Read every value below as a machine-learned estimate of what the stated method would give, not as a calculation or measurement. Some random noise has been added.

The predicted complex binding energy for neutral pair from neutral constituents (positive if bound) for a Be–Pd defect pair (Be(Si)–Pd(Si)) in zinc blende SiGe (an ordered alloy), using ML-predicted hybrid DFT (HSE06), is 0.3 eV.
ML-predicted hybrid DFT (HSE06) predicts the binding energy (positive if they attract) (between neutral defects) for H on Si's site next to interstitial Ta in diamond cubic Si (Fd-3m) to be 2.6 eV.
Question: For a vacancy whose nearest neighbours include three C and one As in diamond-cubic Ge (Fd3̄m, cubic), what is the total binding energy (energy released on assembling the neutral cluster from isolated neutral defects) in ML-predicted hybrid DFT (HSE06)? Answer: 2.1 eV.
At the ML-predicted hybrid DFT (HSE06) level, the binding energy for neutral defects (isolated defects minus complex) for the complex formed by boron in an interstitial position and a chromium dopant on a silicon site in zinc blende SiGe (alloy with ordered site occupancy) is 2.7 eV.
Entry for the Ta(Si)-Li(i) associate in Si-I: ML-predicted hybrid DFT (HSE06) binding energy (positive if they attract) (between neutral defects) = 0.7 eV.
The predicted binding energy (positive if they attract) (between neutral defects) for Cd on Si's site next to interstitial Fe in zinc-blende SiGe (F-43m, an ordered alloy), using ML-predicted hybrid DFT (HSE06), is about 1.2 eV.
Note that the ML-predicted hybrid DFT (HSE06) pairing energy (neutral pair from neutral constituents, positive means attraction) for the Ba_Si–Ag_i complex in Si is 2.4 eV.
ML-predicted hybrid DFT (HSE06) predicts the incremental binding energy (separate cluster and interstitial minus the combined complex, all neutral) for the Mo_i defect added to a complex of one vacancy and one Te on adjoining lattice sites in diamond-cubic Ge (#227) to be 2.66 eV.
For reference, the ML-predicted hybrid DFT (HSE06) binding energy (positive if they attract) (between neutral defects) for the Ga_Si–Pt_Si complex in diamond cubic silicon (Fd-3m) is 0.4 eV.
Evaluating the capture energy (drop in energy on adding one neutral interstitial to the neutral cluster) for an extra Cr atom between lattice sites trapped by the vacancy-dopant cluster Sb3V in diamond cubic Si (Fd-3m) with ML-predicted hybrid DFT (HSE06) gives 1.8 eV.
